hexagonal Zn₂Ga₃Cu₁₀Sn₃ intermetallic (space group P6̄2m), (101̄1) face
functional: ML-DFT (r2SCAN)
E_ad of H using r²SCAN: -0.15 eV

tetragonal MnPt₅Pd₄ intermetallic (space group P4/mmm), (110) face
functional: ML-DFT (r2SCAN)
E_surf: 1.81 J m⁻²